At the ML-G0W0 with spin-orbit coupling level, Zn2SnSiAs4 (I-4) shows an estimated E_gap of 1.33 eV. At the ML-HSE06 level, HgGa2Te3Se (P212121) shows an estimated E_gap of 1.42 eV. According to ML-HSE06 with spin-orbit coupling, RbCdAuS2 (Pcca) has an estimated E_gap of 2.96 eV. According to ML-DD-RSH-CAM with spin-orbit coupling, MgNiMo4O14 (magnesium nickel molybdenum oxide) (Pa-3) has an estimated E_gap of 6.75 eV. According to ML-GW (G₀W₀@r2SCAN), MgSi14Ge2Pb2 (P-3m1) has an estimated E_gap of 0.74 eV. According to ML-HSE06, Mn4B3C (C222) has an estimated E_gap of 0.00 eV. According to ML-HSE06, NaLi3Sr2O4 (sodium lithium strontium oxide) (P3m1) has an estimated E_gap of 5.14 eV. At the ML-HSE06 level, C14H14N2O2S2 (P-1) shows an estimated E_gap of 3.67 eV. According to ML-HSE06, Ga4Ag2Te9Au2 (Pmn21) has an estimated E_gap of 0.16 eV. At the ML-HSE06 level, Mg6Zn2CdO9 (magnesium zinc cadmium oxide) (C2/m) shows an estimated E_gap of 4.11 eV. At the ML-HSE06 level, Ba4Sn3GeN8 (R-3m) shows an estimated E_gap of 1.60 eV. At the ML-HSE06 level, the Sr-Pd-Bi compound Sr2Pd3Bi5 (Ibam) shows an estimated E_gap of 0.00 eV. According to ML-DD-r2SCANH, BaTb2O4 (barium terbium oxide) (Pnma) (remark: 4f levels left out) has an estimated E_gap of 5.81 eV. At the ML-HSE06 level, MgSc6Te8 (Fm-3m) shows an estimated E_gap of 0.00 eV. At the ML-HSE06 level, Zr3PoCl7 (P1) shows an estimated E_gap of 1.23 eV. At the ML-HSE06 level, LiGaTiGeO6 (P1) shows an estimated E_gap of 4.85 eV. At the ML-HSE06 level, PdIrVS4 (palladium iridium vanadium sulfide) (Imma) shows an estimated E_gap of 0.00 eV. According to ML-HSE06 with spin-orbit coupling, CsSb2S4 (P-1) has an estimated E_gap of 1.90 eV. At the ML-HSE06 level, Sc2SnS (scandium tin sulfide) (P4/mmm) shows an estimated E_gap of 0.00 eV. At the ML-HSE06 level, Ca2Ga3TlO8 (calcium gallium thallium oxide) (R-3m) shows an estimated E_gap of 3.27 eV. According to ML-HSE06, Sr5Ni3WSe6O6 (Cc) has an estimated E_gap of 0.95 eV. At the ML-HSE06 level, C11H15N3O6 (P-1) shows an estimated E_gap of 3.70 eV. According to ML-HSE06, Li3Sm(C2O4)3·3H2O (P-1) (remark: 4f levels left out) has an estimated E_gap of 4.95 eV. At the ML-HSE06 level, In2GeTe4 (P1) shows an estimated E_gap of 1.18 eV. According to ML-HSE06, Sr3HfO5 (strontium hafnium oxide) (P-1) has an estimated E_gap of 4.97 eV. At the ML-HSE06 level, K3PaF8 (potassium protactinium fluoride) (I4/mmm) shows an estimated E_gap of 6.78 eV. According to ML-HSE06, ZrTa2O7 (zirconium tantalum oxide) (P-1) has an estimated E_gap of 4.58 eV. At the ML-DD-RSH-CAM with spin-orbit coupling level, Sr3NiTe3S (C2/c) shows an estimated E_gap of 1.63 eV. According to ML-HSE06, ZnCsBiI6 (zinc cesium bismuth iodide) (P3) has an estimated E_gap of 3.23 eV. At the ML-HSE06 level, CuSbPo3 (Cmc21) shows an estimated E_gap of 0.00 eV. According to ML-HSE06, Pt7Zn8TiI8O48 (P1) has an estimated E_gap of 2.38 eV. According to ML-HSE06, Na7NbP4 (Pmn21) has an estimated E_gap of 2.02 eV.